compound	space group	case	theory	remark	result
monoclinic Mo5Sb8Te13Ti3Zr	Cm	-	ML-r²SCAN+rVV10	-	modulus of rigidity (G) 46.0 GPa
trigonal CoO2 (0001) surface	P-3m1	-	ML-r²SCAN+U	-	IP 8.28 eV
2L-ZrAsBr	-	-	ML-r²SCAN+rVV10	this method failed a lab check	work of adhesion 0.260 J m-2
rhombohedral GaRuZr2	R3m	-	ML-r²SCAN+rVV10	-	bulk modulus K 139 GPa
amorphous Al43B40Ge17	-	-	ML-DFT (r2SCAN)	a learned potential made the glass	energy of formation ΔEf 0.08 eV/atom
largely disordered Al3Y/Al2O3 interface	-	-	ML-DFT (r2SCAN)	a learned potential made the glass	W_sep (unrelaxed) 2.20 J m-2
amorphous In0.36Ga0.25W0.2Zn0.19O1.7	-	-	ML-r²SCAN+rVV10	a learned potential made the glass	Young modulus 85 GPa
amorphous Al0.72La0.28O1.5	-	-	ML-r²SCAN+rVV10	a learned potential made the glass	mass density 4.24 g/cm3
Ca3MgIn3Ag	P-3m1	-	ML-DFT (r2SCAN)	-	modulus of rigidity (G) 21.5 GPa
amorphous Si1O1.22N0.52 on Ge	-	-	ML-r²SCAN with hybrid band edges	a learned potential made the glass; this method failed a lab check	CBO (barrier for electrons) 3.77 eV
W(110) deposited on rock salt-type ScN(001)	-	-	ML-r²SCAN+rVV10 with HSE06 band edges	-	barrier height ΦBn -0.32 eV
Ba4P	Fdd2	(010) surface	ML-r²SCAN+rVV10	-	work function Φ 2.32 eV
hexagonal Nb3S3Se	P6_3/m	-	ML-r²SCAN+rVV10	-	Drude plasma frequency 1.75 eV
Cs3LiCu2MgTe4	C2/m	-	ML-r²SCAN+rVV10	-	mean κ_lat at 300 K with no phonon–isotope scattering (r2SCAN phonon BTE) 0.67 W/mK
tetragonal Mg3NbO5	I4mm	neutral O-site vacancy, O-rich	ML-DFT (r2SCAN)	-	E_form 5.97 eV
rhombohedral Cd2O12Te3	R-3	-	ML-r²SCAN+U	-	bulk modulus K 84 GPa